Machine-learning estimates for materials that may not exist (not simulated directly)

crystal, space group, case, theory, remark, result
β-Al0.75Ga1.25O3/β-Al1.5In0.25Ga0.25O3 on β-Al0.5Ga1.5O3(−201), -, -, an ML model of a dielectric-dependent hybrid + spin-orbit coupling, this method failed a lab check, hole barrier from the first layer into the second 0.03 eV
"junction between PbSnO3 and SrHf0.5Ti0.5O3, coherently strained to (001)-oriented K0.5Na0.5NbO3", -, -, an ML model of a dielectric-dependent hybrid + spin-orbit coupling, this method failed a lab check, hole barrier from the first layer into the second 0.75 eV
BaRhO3, "Aem2, no. 39", "V_O^× center, O-rich limit", ML-r²SCAN, -, formation energy 2.20 eV
Ca2Pb3O8, "C2/m, no. 12", V_O center, ML-r2SCAN with HSE06 band edges, further charges may be stable, transition level above valence band (+1/0) 1.96 eV
Rb2SrCa2YTeAs3, "Pc, no. 7", -, ML-r2SCAN and r2SCAN+rVV10, -, electronic permittivity 5.89
Ti3Fe2Ru, "P4/mmm, no. 123", -, ML-r²SCAN, -, plasma frequency 3.57 eV
amorphous Hf-doped Y2O3 (12 cation % Hf), -, -, ML-r²SCAN, a learned potential made the glass, static dielectric constant 18.7
In9Ni48Ge3W4, "P4/mmm, no. 123", -, ML-r²SCAN, -, bulk modulus 201 GPa
Y5Zn2Se2, "Cmce, no. 64", -, ML-r²SCAN, -, bulk modulus 65 GPa
"hexagonal Zr(0001)/cubic GaAs(100), coincidence cell 2", -, -, ML-r2SCAN+rVV10, this method failed a lab check, work of separation 3.19 J/m²
BaGe2N2, "P-1, no. 2", -, ML-r2SCAN+rVV10, -, formation energy -0.51 eV per atom
Pr2Ni3P4, P-4m2, (113) surface, ML-r²SCAN, -, surface energy 1.14 J/m²
CuAu(101) bonded to TiO2-terminated SrTiO3(001), -, -, ML-r2SCAN+rVV10, this method failed a lab check, work of separation 1.01 J/m²
amorphous Si81Al19 oxynitride with 56% N, -, -, ML-r2SCAN+rVV10, a learned potential made the glass, density 2.86 g/cm³
Ga3Se4, P2, -, ML-r2SCAN+rVV10, -, formation energy -0.65 eV per atom
SrZnB2O5, "C2/c, no. 15", -, ML-r²SCAN, -, mean lattice thermal conductivity with one isotope of each element at 300 K by the Boltzmann equation in r2SCAN 2.43 W/(m K)
Ga(010) bonded to MoB(112), -, -, ML-r2SCAN+rVV10, this method failed a lab check, work of separation 2.65 J/m²
Hf15TiO32, "R3m, no. 160", -, ML-r²SCAN, -, estimated band gap 3.75 eV
SrZrO3/SrZr0.75Hf0.25O3 on PrScO3(001), -, -, an ML model of a dielectric-dependent hybrid + spin-orbit coupling, this method failed a lab check, electron barrier from the first layer into the second 0.08 eV
"amorphous gallium-germanium-selenium-sulfur (11 at.% Ga, 11 at.% Ge, 46 at.% Se and 32 at.% S)", -, -, ML-HSE, a learned potential made the glass, estimated gap without tail states 2.22 eV
BiPd2Te3, "P-3m1, no. 164", (20-21)-oriented surface, ML-r²SCAN, -, work function 4.70 eV
Mg3Zn2Cd5S10, "C2/c, no. 15", "Tb_Cd center, optimal growth conditions for forming the defect", ML-r2SCAN+rVV10 with HSE06 band edges, further charges may be stable, formation energy with Fermi level in mid gap 0.49 eV
BL AmTe3, -, -, ML-r2SCAN+rVV10, this method failed a lab check, work of separation 0.382 J/m²
MnTa2F12, P-1, -, ML-r2SCAN+U, -, hole mass 40 m_e